| crystal | symmetry | theory | density of states at the Fermi level with spin-orbit coupling [per eV per atom] |
|---|---|---|---|
| thorium(IV) carbide (ThC) | #225 | ML-r²SCAN | 0.39 |